Estimated by a model fitted to DFT

rhombohedral LaAlO3 [R-3c], Be on Al's site next to Ca on La's site; estimated HSE06; binding energy (positive if they attract) (Fermi level at the conduction band's bottom) -0.15 eV
CuAu-I ordered InGaAs2 [P-4m2], Fe_Ga–Co_i center, ordered alloy; ML-estimated HSE06; binding energy (positive if they attract) (between neutral defects) 0.86 eV
zinc-blende SiGe [F-43m], Ta_Si–Fe_i center, ordered alloy; surrogate HSE06 (remark: shallow levels aren't counted); transition level below conduction band (+2/+1) 0.97 eV
monoclinic HfO2, Ta_Hf–Cu_i center; ML-HSE06 (remark: shallow levels aren't counted); transition level above valence band (+2/+1) 4.17 eV
GaN, Cl_N–H_i center; estimated HSE06 (remark: shallow levels aren't counted); transition level above valence band (+3/+1) 1.59 eV
InP, Ge interstitial migration, doubly negative; ML-predicted HSE06; migration barrier 1.09 eV
α-Al2O3 [R-3c], Hf on Al's site next to interstitial vanadium (V, which isn't a vacancy); ML-predicted HSE06 (remark: shallow levels aren't counted); transition level below conduction band (0/-1) 1.07 eV
Si, Fe_i–H_i center; ML-predicted HSE06 (remark: shallow levels aren't counted); transition level above valence band (+1/0) 0.05 eV